Surrogate-model predictions for known or invented materials (not calculations).

Within ML-r²SCAN, CaTiPt in P4/nmm is found to have a formation energy of -0.80 eV per atom.
Within ML-r2SCAN+rVV10 with HSE06 band edges, Fm-3m Li2S(110) on Fm-3m SnTe(111) is found to have a valence band offset (Li$_2$S relative to SnTe) of -2.42 eV.